These calculated values have been blurred a little, so none is exact.

Method: approximate r2SCAN (Ansatz, unrelaxed, k points: 2, spin orbit: False); property: energy of segregation from the bulk; structure: substitutional In on Si site 1 (3 Ti, 2 Ge and 1 Si neighbors) in plane 1 of the amorphous Ti0.62(Si,Ge)0.38/Si0.5Ge0.5 interface (sample 3); value: -0.47 eV.
Approximate r2SCAN+rVV10 with HSE06 band edges predicts the conduction band offset Ec(ZrS2) − Ec(SrCaGe) for SrCaGe(001) covered by ZrS2(0001) to be -0.6 eV.
With approximate r²SCAN, the activation energy of diffusion for diffusion of Rh-site Ta via Rh vacancies in Rh is 3.5 eV.
The binding energy Eb (neutral defects, positive if bound) obtained with approximate HSE06 for the (Al_{In} + N_{O}) complex in bixbyite In2O3 (Ia-3) is about -0.28 eV.
The table lists the approximate r²SCAN migration barrier for 3D diffusion for diffusion of Si-site Sn via Si vacancies in Si (singly negative, unpaired electrons: 1) as about 1.22 eV.
With exchange and correlation described by approximate r²SCAN, the minimum energy found with respect to the nearest pair for charge 0 and defect–defect distance 3.79 Å for the (Cl_{O} + Li_{Zn}) complex in ZnO is 0.37 eV.
System: Ge on Al's site next to Ge on Al's site in wurtzite AlN (P63mc); functional: approximate HSE06; binding energy Eb (neutral defects, positive if bound): 1.74 eV.
The grain boundary segregation energy for the lowest-energy site for Ba-doped Ag at 750 K, according to approximate r²SCAN, is -1.85 eV.
